At the ML-DFT (r2SCAN) level, the (100) face of Cu2GaS3 (space group Imm2) shows a work function of 5.76 eV.
According to ML-r2SCAN+rVV10, Sr8H5NO6 (space group C2/c) has a hole effective mass of 11.1 m0.
At the ML-HSE06 + SOC level, the CdS1−xTex (x = 0.75)/Hg0.0625Cd0.4375Mg0.5Te heterojunction grown on Zn0.0625Mg0.9375Te(001) (remark: this method failed a lab check) shows a conduction-band edge of Hg0.0625Cd0.4375Mg0.5Te above that of CdS0.25Te0.75 of 0.67 eV.
According to ML-r2SCAN+rVV10, TiSbPd (space group Amm2) has a shear modulus of 40.3 GPa.
According to ML-r2SCAN+rVV10, non-crystalline Si0.58Ca0.36La0.06O1.61 (remark: a learned potential made the glass) has an E-modulus of 71 GPa.
According to ML-r2SCAN with HSE06 band edges, C on O's site in La2O2(SO4) (space group C2/c) (remark: further charges may be stable) has an acceptor level (0/-) above Ev of 3.57 eV.
At the ML-hybrid DFT (HSE06) level, YAsS (space group Pnma) shows a predicted band gap Eg of 0.08 eV.
At the ML-DFT (r2SCAN) level, AgZn3AcS5 (space group P1) shows a r2SCAN electronic dielectric constant of 5.98.
According to ML-r2SCAN+rVV10 with HSE06 band edges, a film of cuprite Cu2O(110) on monoclinic Ga2O3(100) has a valence-band edge of Cu2O above that of Ga2O3 of 2.95 eV.
At the ML-r2SCAN with HSE06's shift level, non-crystalline As0.45Sb0.31Te0.24 (remark: a learned potential made the glass; this method failed a lab check) shows a predicted optical gap E_opt from Tauc extrapolation of 0.43 eV.
At the ML-r2SCAN+rVV10 level, non-crystalline Se0.79P0.21 (remark: a learned potential made the glass) shows a formation energy E_f of 0.05 eV per atom.
According to ML-DFT (r2SCAN), the (001) face of Sc2TaNbO2N4 (space group Pmn21) has a surface energy of 1.40 J/m2.